Estimates for ideal, clean interfaces

hexagonal YSi2 (10-11) covered by orthorhombic Cu3Al (001)
functional: surrogate r²SCAN+rVV10
work of separation W_sep: 2.26 J m⁻²

cubic BaNbO3 (100) covered by cubic ZrC (100)
functional: surrogate r²SCAN+rVV10
work of separation W_sep: 1.75 J m⁻²

orthorhombic Sb2S3 (100) covered by tetragonal Pa (110)
functional: surrogate r²SCAN+rVV10
remark: this method failed a lab check: work of separation
work of separation W_sep: 3.29 J m⁻²

orthorhombic BeSiN2 (100) covered by hexagonal MoS2 (0001)
functional: surrogate r²SCAN+rVV10
work of separation W_sep: 0.43 J m⁻²

cubic TaN (100) covered by TiSi2 (001) [Fddd]
functional: surrogate r²SCAN+rVV10
work of separation W_sep: 2.66 J m⁻²

tetragonal SrAu2O4 (100) covered by cubic Pt (100)
functional: surrogate r²SCAN+rVV10
remark: this method failed a lab check: work of separation
work of separation W_sep: 2.49 J m⁻²

tetragonal SrMoO4 (112) covered by tetragonal HfH2 (101)
functional: surrogate r²SCAN+rVV10
remark: this method failed a lab check: work of separation
work of separation W_sep: 1.13 J m⁻²

cubic LaSn3 (111) covered by hexagonal Ti2AlC (0001)
functional: surrogate r²SCAN+rVV10
work of separation W_sep: 3.05 J m⁻²